{"compound": "AgCd2InSe4", "space_group": "I-42m", "method": "ML-G0W0 with spin-orbit coupling", "predicted Eg [eV]": 1.20}
{"compound": "KSr3CaB3N6", "space_group": "No. 166", "method": "ML-HSE06", "predicted Eg [eV]": 3.40}
{"compound": "Be9Zn3Cu2B2S16", "space_group": "No. 121", "method": "ML-HSE06", "predicted Eg [eV]": 3.44}
{"compound": "C14H10BrMnN2O3S", "space_group": "P-1", "method": "ML-HSE06", "predicted Eg [eV]": 3.15}
{"compound": "ZrCoAgIn", "space_group": "F-43m", "method": "ML-HSE06", "predicted Eg [eV]": 0.00}
{"compound": "ZrSc2BiMo2O9", "space_group": "P-31m", "method": "ML-HSE06", "predicted Eg [eV]": 1.94}
{"compound": "Tl2Te(BO3)2", "space_group": "No. 166", "method": "ML-HSE06", "predicted Eg [eV]": 3.43}
{"compound": "CoNiGeAs", "space_group": "No. 31", "method": "ML-HSE06", "predicted Eg [eV]": 0.00}
{"compound": "Mg3Cd7Sn12Te19S3", "space_group": "Imm2", "method": "ML-GW (G₀W₀@r2SCAN)", "predicted Eg [eV]": 0.98}
{"compound": "Na7Se4", "space_group": "No. 12", "method": "ML-HSE06", "predicted Eg [eV]": 1.49}
{"compound": "LaPa3SnOs6Au5", "space_group": "Amm2", "method": "ML-HSE06", "predicted Eg [eV]": 0.00}
{"compound": "CaTlSeF", "space_group": "No. 129", "method": "ML-DD-RSH-CAM with spin-orbit coupling", "predicted Eg [eV]": 1.82}